Values estimated by a neural network.

With ML-r²SCAN shifted to the HSE06 gap, we obtain for BaSrAl4O8 (Imm2, orthorhombic) an α_direct at λ = 589 nm of 0.0 per μm.

With ML-r²SCAN+rVV10 shifted to the HSE06 gap, we obtain for CH5TeSCl3 (P1) an α_direct at λ = 589 nm of 0.0 per μm.

Calculations on NaRhO2 (Fd-3m) with ML-r²SCAN shifted to the HSE06 gap yield an α_direct at λ = 589 nm of 0.0 per μm.

With ML-r²SCAN+rVV10 shifted to the HSE06 gap, we obtain for K2SrLiPu2Br11 (C2/c) an α_direct at λ = 589 nm of 0.0 per μm.

With ML-r²SCAN shifted to the HSE06 gap, we obtain for ScInB4O9 (P6_322, hexagonal) an α_direct at λ = 589 nm of 0.0 per μm.

Calculations on PrBr4 (C2/m, monoclinic) with ML-r²SCAN+rVV10 shifted to the HSE06 gap yield an α_direct at λ = 589 nm of 0.0 per μm.

Calculations on KVH8BrNF6 (P-1, triclinic) with ML-r²SCAN+U shifted to the HSE06 gap yield an α_direct at λ = 589 nm of 0.0 per μm.

With ML-r²SCAN+U shifted to the HSE06 gap, we obtain for Ag2CuRuO4 (P2/m, monoclinic) an α_direct at λ = 589 nm of 12.4 per μm.

With ML-r²SCAN+rVV10 shifted to the HSE06 gap, we obtain for BaP3 (Iba2, orthorhombic) an α_direct at λ = 589 nm of 9.7 per μm.

With ML-r²SCAN+rVV10 shifted to the HSE06 gap, we obtain for Th3AlVTe7 (P63) an α_direct at λ = 589 nm of 10.9 per μm.

With ML-r²SCAN+rVV10 shifted to the HSE06 gap, we obtain for Si24H32Cl2As8O2Pt (P-1) an α_direct at λ = 589 nm of 0.1 per μm.

With ML-r²SCAN shifted to the HSE06 gap, we obtain for InKNpF6 (P-31c, trigonal) an α_direct at λ = 589 nm of 0.0 per μm.

Calculations on Mg3Sc3SbSi2O14 (P321, trigonal) with ML-r²SCAN shifted to the HSE06 gap yield an α_direct at λ = 589 nm of 0.0 per μm.

Calculations on PrDyCu4Ag2F16 (P-1) with ML-r²SCAN shifted to the HSE06 gap yield an α_direct at λ = 589 nm of 0.0 per μm.

Calculations on ScAlMo2O6 (R32, rhombohedral) with ML-r²SCAN+U shifted to the HSE06 gap yield an α_direct at λ = 589 nm of 0.0 per μm.

With ML-r²SCAN shifted to the HSE06 gap, we obtain for KAuF6 (R-3, rhombohedral) an α_direct at λ = 589 nm of 0.0 per μm.

Calculations on DyAgSe2 (P212121) with ML-r²SCAN+rVV10 shifted to the HSE06 gap yield an α_direct at λ = 589 nm of 0.0 per μm.

With ML-r²SCAN+U shifted to the HSE06 gap, we obtain for UCa2O6 (C2/m, monoclinic) an α_direct at λ = 589 nm of 0.0 per μm.

Calculations on KY(PO4)2 (P-3) with ML-r²SCAN shifted to the HSE06 gap yield an α_direct at λ = 589 nm of 0.0 per μm.

With ML-r²SCAN+U shifted to the HSE06 gap, we obtain for SrLaCrO4 (I4mm, tetragonal) an α_direct at λ = 589 nm of 0.0 per μm.

With ML-r²SCAN+rVV10 shifted to the HSE06 gap, we obtain for C8H20N2NiO6 (P2_1/c, monoclinic) an α_direct at λ = 589 nm of 0.0 per μm.

With ML-r²SCAN shifted to the HSE06 gap, we obtain for Sr2CaGdH9 (Pna2_1, orthorhombic) an α_direct at λ = 589 nm of 0.0 per μm.

Calculations on Ca5Mg6Ag18At24Br16 (P2_12_12_1, orthorhombic) with ML-r²SCAN+rVV10 shifted to the HSE06 gap yield an α_direct at λ = 589 nm of 0.0 per μm.

With ML-r²SCAN shifted to the HSE06 gap, we obtain for BeP2O6 (C2/c, monoclinic) an α_direct at λ = 589 nm of 0.0 per μm.